Compound & Space group & Functional & Ionic permittivity \\
\hline
Cr9Ni3S12Br4 & R-3m & ML-r2SCAN+U and HSE06 & 2.65 \\
SiTeF6 & R-3 & ML-r2SCAN and HSE06 & 5.8 \\
Ca3P3N7 & P2/c & ML-r²SCAN & 13.2 \\
Na2CdSnS4 & I-42m & ML-r2SCAN and r2SCAN+rVV10 & 5.3 \\
Na2Zn3S4 & Ibam & ML-r²SCAN & 8.2 \\
DyTm3Mg2O8 & C222_1 & ML-r²SCAN & 10.9 \\
BaLaAuSSe2 & C2/m & ML-r2SCAN and r2SCAN+rVV10 & 9.7 \\
TlBa2LaF8 & I-4m2 & ML-r²SCAN & 8.8 \\
KNi2CoO6 & P1 & ML-r²SCAN & 2.87 \\
potassium tetrathiophosphate & Pnma & ML-r2SCAN and r2SCAN+rVV10 & 3.63 \\
Na2Cu2(As2O7)F2 & C2/c & ML-PBEsol+U & 5.2 \\
GeSeTe & P2_1/c & ML-r2SCAN and r2SCAN+rVV10 & 2.31 \\
AlSi3C3N & Pm & ML-r²SCAN & 3.53 \\
melilite-type K2CoV2O7 & - & ML-PBEsol+U & 3.78 \\
HfTi2Bi2N2O14 & P-1 & ML-r²SCAN & 25.3 \\
CrSnTiO6 & P42nm & ML-r2SCAN+U and HSE06 & 53 \\
U2Be3Cd3O12 & P2_1/c & ML-r²SCAN & 11.5 \\
SrLuGe4N7 & P6_3mc & ML-r²SCAN & 10.5 \\
K5ReO6 & C2/m & ML-r²SCAN & 9.0 \\
NdBiNi2O6 & R3 & ML-r2SCAN+U and HSE06 & 9.3 \\
titanous chloride & P-1 & ML-r2SCAN+U+rVV10 and HSE06 & 2.54 \\
Ca24AlB7N24 & P4/mmm & ML-r²SCAN & 9.7 \\
Sr2Y2O2Te3 & C2/m & ML-r2SCAN and r2SCAN+rVV10 & 8.5 \\
Sr2LaSbO6 & R-3 & ML-r²SCAN & 17.6 \\
BaCo2Si2O7 & Pnma & ML-r2SCAN and HSE06 & 5.4 \\
DyBi2O4Br & P4/mmm & ML-r²SCAN & 18.5 \\
CaSeO4 & I41/a & ML-r²SCAN & 6.4 \\
BeZnCd2Si4As8 & P-1 & ML-r²SCAN & 1.84 \\
InFeSiO5 & P-1 & ML-r²SCAN & 8.7 \\
dicobalt chloride trihydroxide & C2/m & ML-r2SCAN+U and HSE06 & 3.22 \\
Y3WO7 & C2/c & ML-r²SCAN & 23.4 \\
FeHf2O5 & Cmcm & ML-r2SCAN+U and HSE06 & 10.3 \\